# Machine-learning estimates for real and hypothetical materials

Formula & Symmetry & System & Functional & Remark & Result \\
\hline
trigonal Li$_{2}$CeN$_{2}$ & P-3m1 & - & ML-r2SCAN & - & Frohlich constant for electrons 4.9 \\
rhombohedral Y$_{3}$MgRh$_{8}$ & R3m & - & ML-r2SCAN & - & density of states at the Fermi energy 0.593 per eV per atom \\
orthorhombic K$_{3}$PO$_{4}$ (tripotassium phosphate) & Pnma & (201) surface & ML-r2SCAN & - & E$_{SS}$ − E$_{V}$ (filled surface states) 0.251 eV \\
Sc5Hf2N7 & C2/m & - & ML-r2SCAN & - & net spin moment 0.000 μB/atom \\
orthorhombic GdBS$_{3}$O$_{9}$ & P2$_{1}$2$_{1}$2$_{1}$ & - & ML-r2SCAN+rVV10 and r2SCAN & - & conduction-band polaron mass 14.0 m₀ \\
Ti8O15 & I-42m & - & ML-r2SCAN & - & 450 nm reflectance 16.0 % \\
RbAg & Pm-3m & - & ML-r2SCAN + spin-orbit coupling & - & spin-splitting parameter α of the valence band 0.0000 eV Å \\
tetragonal Ca$_{2}$Zr$_{2}$TeSeO$_{12}$ & I4$_{1}$/amd & - & ML-r2SCAN shifted to the HSE06 gap & - & refractive-index anisotropy at 589 nm 0.053 \\
rhombohedral RbNaNd$_{2}$Br$_{8}$ & R-3 & - & ML-r2SCAN+rVV10 & - & effective mass of holes in the a–b plane 6.7 m₀ \\
trigonal BaCa$_{3}$Zr$_{4}$W$_{4}$O$_{24}$ & P-31c & - & ML-r2SCAN shifted to the HSE06 gap & - & Δn (long-wavelength limit) 0.074 \\
monoclinic K$_{5}$Al$_{3}$V$_{5}$Fe$_{2}$F$_{30}$ & C2 & - & ML-r2SCAN+U & - & glass limit of κ$_{lat}$ 1.01 W/mK \\
NaCaMnO4 & Cmcm & - & ML-r2SCAN & - & cohesive energy E$_{c}$ 4.84 eV atom⁻¹ \\
Al$_{19.9}$Si$_{12.4}$Lu$_{5.3}$O$_{62.5}$ glass & - & - & ML-r2SCAN+rVV10 & a learned potential made the glass & avg. bond length 1.841 Å \\
BaGaSnH & P3m1 & - & ML-r2SCAN & - & largest thickness-shear coupling k² 1.7 % \\
tetragonal Zn$_{2}$GeZrAs$_{4}$ & I-4 & - & ML-r2SCAN & - & highest electromechanical coupling constant K² (thickness mode) 0.05 % \\
tetragonal Zr$_{3}$IrLa$_{2}$ & P4/mmm & - & ML-r2SCAN & - & second-order elastic constant C$_{66}$ 33.6 GPa \\